Surrogate-model predictions

When the La_Ge substitutional defect and a vacancy left by a missing O atom on neighbouring sites in rutile GeO2 is calculated with ML-estimated HSE06 (remark: shallow levels aren't counted), the +1/-1 thermodynamic level below the CBM is 0.59 eV.

We ran ML-estimated HSE06 on interstitial Cl and Au at a site normally held by Si side by side in diamond cubic Si (remark: shallow levels aren't counted) and found that its 0/-1 thermodynamic level below the CBM is 0.26 eV.